Machine-learning estimates for possibly hypothetical materials (not calculations).

Task: estimate the ML-r2SCAN+rVV10, averaged at 300 K result for Zr$_{2}$TiSnO$_{8}$ (space group I-4).
Answer: mean hole mass 3.0 mₑ